Surrogate-model predictions for known or invented materials

compound  symmetry  case  functional  remark  result
Zn4CaS5  I-4m2  S-on-Zn antisite defect  ML-r2SCAN with HSE06 band edges  further charges may be stable  (0/1+) thermodynamic transition level above the valence band edge 0.8 eV
AgSnSiP3  Cc  -  ML-r²SCAN  -  bulk modulus B0 77 GPa